Values estimated by a neural network for possibly hypothetical materials (not first-principles results)

crystal & symmetry & case & method & remark & result \\
\hline
Zn3Ta on an a-Al2O3 substrate & - & - & ML-r2SCAN & a learned potential made the glass; this method failed a lab check & effective work function (EWF) 3.89 eV \\
GaInSb2 & R3m & (11-20) surface & ML-r2SCAN+rVV10 & - & surface energy 0.57 J/m^2 \\
largely disordered CuTi on an a-ZrO2 substrate & - & - & ML-r2SCAN & a learned potential made the glass; this method failed a lab check & effective work function (EWF) 3.71 eV \\
BaSr3V2TeO12(13-2) slab & Cm, #8 & - & ML-r2SCAN & - & valence band maximum below the vacuum level 6.22 eV \\
amorphous SiO2/HfO2 with an oxide layer of 75% Rb and 25% Ra & - & - & ML-r2SCAN & a learned potential made the glass; this method failed a lab check; the HfO2 is largely crystalline & threshold-voltage change (ΔVTH) -2.038 V \\
CaCdTe2 & P31m, #157 & - & ML-r2SCAN+rVV10 & - & valence-band hole effective mass 0.89 m₀ \\
CsRbInSiTe4(201) slab & P4_2/nmc, #137 & - & ML-r2SCAN & - & surface energy 0.19 J/m^2 \\
K2LiYF6 & Fm-3m, #225 & - & ML-HSE06 & - & electronic part of the relative permittivity (εel) 2.02 \\